Formula & Space group & Case & Functional & Remark & Result \\
\hline
glassy Ge0.37As0.17Te0.46 & - & - & ML-r2SCAN+rVV10 & a learned potential made the glass & E 27 GPa \\
In0.1875Al0.8125As0.875Sb0.125/AlSb0.375As0.625 heterojunction grown on In0.5625Ga0.4375Sb(110) & - & - & ML-HSE06 + SOC & this method failed a lab check & barrier height for electrons going from In0.1875Al0.8125As0.875Sb0.125 to AlAs0.625Sb0.375 0.3 eV \\
glassy Ge0.31As0.23Se0.46 & - & - & ML-r2SCAN with HSE06's shift & a learned potential made the glass; this method failed a lab check & estimated E_Tauc 1.1 eV \\
1L-MoSSe (Se side down) supported on WSi2(110) & - & - & ML-r2SCAN+rVV10 with HSE06 band edges & this method failed a lab check & Schottky barrier to the conduction band 0.7 eV \\
glassy B0.75In0.15Ta0.1O1.6 & - & - & ML-r2SCAN+rVV10 & a learned potential made the glass & energy of formation -2.5 eV atom⁻¹ \\
1L-ZrNCl supported on TiS2 & - & - & ML-r2SCAN+rVV10 & - & unrelaxed interfacial cleavage energy 0.2 J m⁻² \\
iridium nitride Ir2N & P6_3/mmc & - & ML-r2SCAN+rVV10 & - & estimated E_gap 0.0 eV \\
Zr4Ir9Pd16Ru3 & P-1 & neutral Ir vacancy, Ir-rich & ML-r2SCAN & - & formation enthalpy 1.1 eV \\